| Compound | Space group | Theory | Rigidity modulus [GPa] |
|---|---|---|---|
| orthorhombic dicalcium plumbide (Ca2Pb) | No. 51 | ML-DFT-r2SCAN | 22.2 |
| tetragonal Ta4TiS5 | No. 87 | ML-DFT-r2SCAN | 81 |
| orthorhombic NaLiMoO4 | No. 74 | ML-DFT-r2SCAN | 27.3 |
| CuPt2Se6 | P-31m | ML-DFT-r2SCAN | 24.3 |
| Co2Y3Rh2 | C2/m | ML-DFT-r2SCAN | 33.6 |
| orthorhombic CaEuAgSi3 | No. 69 | ML-DFT-r2SCAN | 46.6 |
| ZrSn6GaGe5 | P2/m | ML-DFT-r2SCAN | 32.9 |
| orthorhombic La3HfMn4Pt8 | No. 67 | ML-DFT-r2SCAN | 48.8 |
| tetragonal Zr6CuAu2 | No. 139 | ML-DFT-r2SCAN | 46.8 |
| rhombohedral Sr2In10NiPd | No. 160 | ML-r2SCAN+rVV10 | 24.5 |
| monoclinic NaPr2(SeO4)2I3 | No. 15 | ML-DFT-r2SCAN | 18.2 |
| orthorhombic CaCeO3 | No. 62 | ML-DFT-r2SCAN | 56 |